Estimates, from a fitted model

Table. ML-estimated average atomic volume [Å³ per atom].
Y2ScCu2 = 22
Nb3EuO9 = 12.4
Sr8K3ScCu4O20 = 14.7
Mn3NaP3H2O12 = 11.0
hexagonal KMgI3 (P6_3/mmc, no. 194) = 37
Ba2V6CuO18 = 14.0
Sm2GeTeO4 = 16.3
monoclinic FeMoNaSO7 (C2/c, no. 15) = 13.1